These calculated values have been blurred a little, so none is exact

With approximate HSE06, we obtain for the Al vacancy beside an Y atom occupying an Al site in α-Al2O3 (remark: Y_Al–v_Al(+1) can rearrange into a lower defect; the host may rearrange around Y_Al–v_Al(+1); Y_Al–v_Al can rearrange into a lower defect) a thermodynamic charge transition level (+1/0) from the valence band of 1.35 eV.

Calculations on the nearest-neighbour pair of the S-on-O substitution and the Sr_Hf substitutional defect in monoclinic HfO2 in P21/c with approximate HSE06 yield a E(+2/0) − E_VBM of 1.83 eV.